Q: What does ML-DFT (r2SCAN) give for Zr$_{2}$NbVMo$_{2}$ (P$\bar{4}$m2, No. 115)?
A: The incompressibility is 156 GPa.

Q: What does ML-r2SCAN+rVV10 give for C12F18Br2 (P21/c)?
A: The conduction-band effective mass is 3.6 m0.

Task: estimate the ML-hybrid DFT (HSE06) result for Ca$_{7}$Ge$_{2}$B$_{2}$IN$_{9}$ (P2$_{1}$, No. 4).
Answer: estimated energy band gap 3.61 eV

Task: estimate the ML-DFT (r2SCAN) result for the interface between crystalline Al$_{3}$Ir and a-HfO$_{2}$, with 2 interfacial O atoms per nm² (remark: a learned potential made the glass).
Answer: rigid work of separation 3.10 J/m^2